Estimates from a network trained on simulations for materials that may not exist:

Task: estimate the ML-HSE result for the (1 0 2) face of InSnTaSe5 (space group P-1) (from the bulk band edges).
Answer: ionization energy 5.56 eV

Q: What does ML-HSE give for the (11-20) face of LiLu2AgO4 (space group P-3m1) (from the bulk band edges)?
A: The ionization energy is 5.38 eV.

Task: estimate the ML-r²SCAN result for the (1 1 2) face of Mg2HfO4 (space group P4122) (from the bulk band edges).
Answer: ionization energy 6.80 eV

Q: What does ML-r²SCAN give for the (0001) face of SiC (space group P-6m2) (from the bulk band edges)?
A: The ionization energy is 5.64 eV.

Task: estimate the ML-HSE result for the (1 0 1) face of Cs4TiO4 (space group P21/c) (from the bulk band edges).
Answer: ionization energy 3.60 eV

Q: What does ML-HSE give for the (100) surface of MgNbO3F (space group P21/c) (from the bulk band edges)?
A: The ionization energy is 9.37 eV.

Q: What does ML-r²SCAN give for the (001) surface of SrGe2O5 (space group C2/c) (from the bulk band edges)?
A: The ionization energy is 5.54 eV.

Q: What does ML-r²SCAN give for the (010) surface of WSb2O6 (space group P21/c) (from the bulk band edges)?
A: The ionization energy is 7.07 eV.